formula  space group  functional  rigidity modulus [GPa]
ordered Zr<sub>8</sub>CoSb<sub>3.75</sub>As<sub>0.25</sub>  I4/m  ML-r²SCAN+rVV10  64